Estimates, from a fitted model

For each compound: ML-estimated polycrystalline bulk modulus [GPa]; ML-estimated formation energy [eV per atom]; ML-estimated Hill shear modulus [GPa]; ML-estimated Debye temperature [K]
Cd0.98Fe0.02O, 150 -1.33 47.0 340
CdPd5S, 143 -0.32 45.1 250
zinc beryllium telluride Zn$_{0.9}$Be$_{0.1}$Te, 53 -0.59 24.8 230
magnesium nickel phosphide Mg$_2$NiP (I-4, No. 82), 83 -0.53 49.4 450
strontium cerium indium oxide SrCe$_{0.82}$In$_{0.18}$O$_{2.925}$, 114 -3.34 55 400
Sm$_{1.99}$Sb$_{0.01}$Te$_2$O$_7$, 83 -2.45 36.9 310
HfAs$_{12}$Ru$_4$, 142 -0.43 78 370
manganese silver selenide MnAgSe (F-43m, No. 216), 59 -0.45 19.4 200
Gd-Pb compound GdPb, 55 -0.70 27.8 180
Sc$_{0.53}$Ge$_{0.47}$F$_{3.3}$, 21.2 -3.44 29.0 390
AgS2, 59 -0.09 16.8 240
H$_4$INCl$_4$O$_6$, 12.4 -0.36 5.9 190
Cd-Bi compound CdBi, 34.9 0.01 13.2 120
Cr2Cu3Re2Ag4O18, 52 -1.16 17.6 240
Ru-Fe compound Ru$_{0.8}$Fe$_{0.2}$, 283 0.04 161 500
Pt(AsS$_2$)$_2$, 23.1 -0.29 14.4 200